{"compound": "MgPSe3(0001) contacted by Sn(110)", "method": "ML-r²SCAN+rVV10 with HSE06 band edges", "remark": "this method failed a lab check", "electron barrier [eV]": 0.93}
{"compound": "SrAgP(0001) contacted by NbGa3(101)", "method": "ML-r²SCAN+rVV10 with HSE06 band edges", "remark": "this method failed a lab check", "electron barrier [eV]": 0.91}
{"compound": "SrO2(001) contacted by LaZn5(11-21)", "method": "ML-r²SCAN+rVV10 with HSE06 band edges", "remark": "this method failed a lab check", "electron barrier [eV]": 1.88}
{"compound": "I41/amd Sn(100) on I4/m Ba2CaWO6(112)", "method": "ML-r²SCAN+rVV10 with HSE06 band edges", "remark": "this method failed a lab check", "electron barrier [eV]": 0.52}